Estimated by a model fitted to DFT

Crystal; Symmetry; System; Theory; Remark; Result
zinc-blende GaAs; -; complex of the O-on-As substitution and Ge at a site normally held by Ga at nearest-neighbour separation; surrogate HSE06; -; charge-neutral pair binding energy 1.45 eV
α-Al2O3; -; F on O's site next to interstitial N; surrogate HSE06; shallow levels aren't counted; transition level above valence band (+1/0) 2.88 eV
rutile TiO2; P42/mnm; H_i-Na_i pair; ML-estimated HSE06; -; binding energy (positive if they attract) (between neutral defects) -0.03 eV
wurtzite GaN; -; C substituting for N adjacent to substitutional Te on the N site; estimated HSE06; -; energy gain upon C_N(0) + Te_N(+1) → C_N–Te_N(+1) 0.81 eV
α-quartz SiO2; -; interstitial N beside Ge replacing a Si atom; surrogate HSE06; shallow levels aren't counted; transition level above valence band (+1/0) 2.61 eV
zircon, ZrSiO4; -; Zr vacancy beside a Ti atom occupying a Si site; ML-predicted HSE06; shallow levels aren't counted; depth of the 0/-2 level below the CBM 4.82 eV
germanium; -; P_Ge with a neighbouring V_Ge, q = 0; estimated r2SCAN; -; migration barrier 1.31 eV
In0.5Ga0.5As, with In and Ga in alternate (001) planes (the real alloy is mostly random); -; Zn on Ga's site next to interstitial Li; ML-HSE06; -; binding energy when E_F lies at mid-gap 0.39 eV